formula; symmetry; case; method; remark; result
amorphous Bi₂O₃/TiO₂-doped ZrO₂ (3.1 mol% Bi₂O₃ and 2.1 mol% TiO₂); -; -; ML-r2SCAN+rVV10; a learned potential made the glass; mass density 5.7 g/cc
ScLu3 on amorphous Al2O3; -; -; ML-r2SCAN; "a learned potential made the glass; this method failed a lab check"; effective work function 3.4 eV
TiRe on amorphous SiO2; -; -; ML-r2SCAN; a learned potential made the glass; ideal work of separation with unrelaxed surfaces 2.7 J/m^2
hexagonal magnesium telluride (11-20)/rhombohedral molybdenum disulfide (0001) stack; -; -; ML-r2SCAN+rVV10 with HSE06 band edges; -; valence-band edge of the film above that of the substrate -0.2 eV
cadmium(10-10)/monolayer bismuth oxybromide contact; -; -; ML-r2SCAN+rVV10 with HSE06 band edges; this method failed a lab check; electron injection barrier -0.4 eV
ordered TlCd₁.₅Zn₀.₅O₅B; No. 55; F(O) center, in the growth that favours it most; ML-r2SCAN with HSE06 band edges; further charges may be stable; defect formation enthalpy with the Fermi energy at midgap -0.6 eV
Zr₂Zn₃Si₄; No. 11; -; ML-r2SCAN; -; formation energy -0.4 eV atom⁻¹
(10-10) LiCsF₆·3H₂O surface; No. 186; -; ML-r2SCAN+rVV10; -; valence band maximum below the vacuum level 7.9 eV
(110) Cu₃Sb₂ surface; No. 83; -; an ML model of the study of adsorption in HSE06 (starting from r2SCAN's structures); -; energy of hydrogen adsorption with the Heyd–Scuseria–Ernzerhof (HSE06) functional 0.1 eV
monolayer PdSe2 on ZrSiTe; -; -; ML-r2SCAN+rVV10 with HSE06 band edges; this method failed a lab check; electron injection barrier 1.2 eV
chalcopyrite copper aluminum ditelluride (110)/trigonal titanium disulfide (0001) stack; -; -; ML-r2SCAN+rVV10 with HSE06 band edges; -; valence-band edge of the film above that of the substrate 0.1 eV
Rb₄BaAg₆OsO₈; No. 87; -; ML-r2SCAN; -; average electron effective mass 3 m₀
Cu₂PdSe₃; No. 12; Seᵢ diffusion, path: the easiest; ML-r2SCAN+rVV10 on a learned potential's paths; -; migration energy barrier 0.4 eV
Mg2Zn3S5; I-4m2; -; ML-r2SCAN+rVV10; -; predicted bandgap 3.1 eV
cubic iridium(100)/tetragonal CdZnTe₂(100) [zincblende (110)] junction; -; -; ML-r2SCAN+rVV10; this method failed a lab check; separation work 2.5 J/m^2
LaIr₂ contact to InGaAs₂(110); -; -; ML-r2SCAN; -; interface energy per unit area 0.1 J/m^2